a-Ga-In-Nb-O (cation ratio Ga:In:Nb = 67:25:8) | ML-r²SCAN+rVV10 (remark: a learned potential made the glass) | Young's modulus: 112 GPa